Machine-learning estimates, not calculations

[ML-predicted HSE06] monoclinic HfO2, Ta in place of one Hf atom next to a Co interstitial: binding energy with the Fermi level at the conduction band's bottom = 0.32 eV